Surrogate-model predictions

We ran estimated HSE06 on the In_Hf-N_i pair in monoclinic HfO2 (remark: shallow levels aren't counted) and found that its transition level for +2/+1 relative to the VBM is 1.36 eV.